{"formula": "ThOTe(001) with an Y2Ti2O7(100) overlayer", "xc": "ML-r2SCAN+rVV10 with HSE06 band edges", "valence band discontinuity ΔE_v (positive if higher in Y2Ti2O7) [eV]": -2.28}
{"formula": "triclinic HfNa2O7Si2", "sg": "P-1", "case": "nitrogen replacing oxygen", "xc": "ML-DD-RSH-CAM", "remark": "further charges may be stable", "ε(1-/0) − E_v [eV]": 4.09}
{"formula": "monoclinic ordered Ta0.5Nb0.5Te3", "sg": "Pm", "xc": "ML-r²SCAN", "K_0 [GPa]": 27.0}
{"formula": "TaS2(0001) contact on Y2O3(110)", "xc": "ML-r2SCAN+rVV10 with HSE06 band edges", "remark": "this method failed a lab check", "Φ_Bn [eV]": 4.45}
{"formula": "orthorhombic Al4FeIrY2", "sg": "Amm2", "case": "(111)-oriented surface", "xc": "ML-r²SCAN", "work function [eV]": 3.69}
{"formula": "triclinic CoMn3Na2O8", "sg": "P-1", "xc": "ML-r2SCAN+rVV10", "E_form [eV atom⁻¹]": -1.94}
{"formula": "I-42m Cu2ZnGeS4(001) on R-3 Zn2SiO4(21-31)", "xc": "ML-r2SCAN+rVV10 with HSE06 band edges", "valence band discontinuity ΔE_v (positive if higher in Cu2ZnGeS4) [eV]": 2.27}
{"formula": "tetragonal ordered InAs0.2P0.8", "sg": "P4/mmm", "xc": "ML-HSE06", "estimated energy band gap [eV]": 0.00}
{"formula": "monoclinic CaInNi", "sg": "C2/m", "case": "(131)-oriented surface", "xc": "ML-LDA", "surface energy per unit area [J m-2]": 0.96}
{"formula": "trigonal Ho2S2Te", "sg": "P-3m1", "xc": "ML-r²SCAN", "high-frequency relative permittivity": 6.94}
{"formula": "rhombohedral F5Te6", "sg": "R-3m", "case": "(0001)-oriented surface", "xc": "ML-PBEsol", "work function [eV]": 5.34}
{"formula": "monoclinic AgAl2MgSr", "sg": "C2/m", "xc": "ML-r²SCAN", "intraband plasma frequency [eV]": 4.23}